I4/mcm Ba3SiO5 (112) deposited on P6_3/mmc InGaO3 (10-12) by ML-r2SCAN+rVV10 with HSE06 band edges → valence-band offset (Ba3SiO5 minus InGaO3) 2.61 eV
Cmc21 Ag5SbS4(010) on R-3c Al2O3(01-12) by ML-r2SCAN+rVV10 with HSE06 band edges → valence-band offset (Ag5SbS4 minus Al2O3) 2.55 eV
I-4 ZnAl2Se4 (100) deposited on Cmce Bi2TeO6 (010) by ML-r2SCAN+rVV10 with HSE06 band edges → valence-band offset (ZnAl2Se4 minus Bi2TeO6) 1.47 eV
C2/m SrBi2O4(100) on Fd-3m Si(110), fit 4 by ML-r2SCAN+rVV10 with HSE06 band edges → valence-band offset (SrBi2O4 minus Si) -1.92 eV
P-3m1 Ge2Sb2Te5 (0001) deposited on F-43m ZnSe (110) by ML-r2SCAN+rVV10 with HSE06 band edges → valence-band offset (Ge2Sb2Te5 minus ZnSe) 1.33 eV
F-43m GaP(111)B on I4/mmm Ba2ZrS4(001) by ML-r2SCAN+rVV10 with HSE06 band edges → valence-band offset (GaP minus Ba2ZrS4) 1.32 eV
F-43m ErNiSb (110) deposited on F-43m TiCoSb (110) by ML-r2SCAN+rVV10 with HSE06 band edges (remark: 4f levels left out) → valence-band offset (ErNiSb minus TiCoSb) 0.58 eV
P-3m1 ZrSe2(0001) on Pm-3m SrTiO3(100) by ML-r2SCAN+rVV10 with HSE06 band edges → valence-band offset (ZrSe2 minus SrTiO3) 0.70 eV
I4_1/amd HfSiO4 (100) deposited on F-43m GaP (110) by ML-r2SCAN+rVV10 with HSE06 band edges → valence-band offset (HfSiO4 minus GaP) -3.72 eV
I4/mmm Bi2O2Se (101) deposited on P2_1/c SrNb2O6 (010) by ML-r2SCAN+rVV10 with HSE06 band edges → valence-band offset (Bi2O2Se minus SrNb2O6) 2.43 eV
P-3m1 SrMg2N2 (10-11) deposited on F-43m SiC (100) by ML-r2SCAN+rVV10 with HSE06 band edges → valence-band offset (SrMg2N2 minus SiC) -0.23 eV
Pmn2_1 Te2SO7 (010) deposited on R-3m RbLuSe2 (11-20) by ML-r2SCAN+rVV10 with HSE06 band edges → valence-band offset (Te2SO7 minus RbLuSe2) -4.18 eV
R-3 BiI3 (0001) deposited on R-3m Ba3P2O8 (0001) by ML-r2SCAN+rVV10 with HSE06 band edges → valence-band offset (BiI3 minus Ba3P2O8) -1.00 eV
P2/c ScNbO4(110) on I-42d SiO2(110) by ML-r2SCAN+rVV10 with HSE06 band edges → valence-band offset (ScNbO4 minus SiO2) 0.60 eV
Pnma SrCaGe(001) on I-42m NiSi3P4(100) by ML-r2SCAN+rVV10 with HSE06 band edges → valence-band offset (SrCaGe minus NiSi3P4) 0.08 eV
Pnma CaZrO3 (010) deposited on I4mm Pb2ZrTiO6 (110) [perovskite (100)] by ML-r2SCAN+rVV10 with HSE06 band edges → valence-band offset (CaZrO3 minus Pb2ZrTiO6) -1.08 eV
I-42m Cu2HgGeS4(001) on I-4 ZnIn2Se4(100) by ML-r2SCAN+rVV10 with HSE06 band edges → valence-band offset (Cu2HgGeS4 minus ZnIn2Se4) 1.49 eV
F-43m GaSb(110) on Pnma Ca2GeO4(100) by ML-r2SCAN+rVV10 with HSE06 band edges → valence-band offset (GaSb minus Ca2GeO4) 2.85 eV
I-4 ZnGa2Se4 (100) deposited on I4_1/a CaMoO4 (001) by ML-r2SCAN+rVV10 with HSE06 band edges → valence-band offset (ZnGa2Se4 minus CaMoO4) 1.83 eV
P213 FeSi(110) on P63/mmc WS2(0001) by ML-r2SCAN+rVV10 with HSE06 band edges → valence-band offset (FeSi minus WS2) -0.11 eV
Fm-3m CaF2(110) on I4/mmm Rb2CaH4(001) by ML-r2SCAN+rVV10 with HSE06 band edges → valence-band offset (CaF2 minus Rb2CaH4) -3.88 eV
I41/amd TiO2(101) on Cmce P(010) by ML-r2SCAN+rVV10 with HSE06 band edges → valence-band offset (TiO2 minus P) -3.44 eV
Pm-3m CsPbBr3(110) on Fm-3m Li2O(111) by ML-r2SCAN+rVV10 with HSE06 band edges → valence-band offset (CsPbBr3 minus Li2O) 0.21 eV
C222_1 Y3TaO7 (110) deposited on Fm-3m CeO2 (111) by ML-r2SCAN+rVV10 with HSE06 band edges → valence-band offset (Y3TaO7 minus CeO2) 0.13 eV